formula & method & remark & hole barrier [eV] \\
\hline
ZrW₂ contact on ZnTe(110) & ML-r2SCAN with HSE06 band edges & this method failed a lab check & 1.09 \\
Ta₂Co contact on CdZnTe₂(110) & ML-r2SCAN with HSE06 band edges & this method failed a lab check & 1.00 \\
ErAs contact on AlN(0001) & ML-r2SCAN with HSE06 band edges & this method failed a lab check; 4f levels left out & 3.23 \\
Pd₃P contact on diamond(001) & ML-r2SCAN with HSE06 band edges & this method failed a lab check & 0.95 \\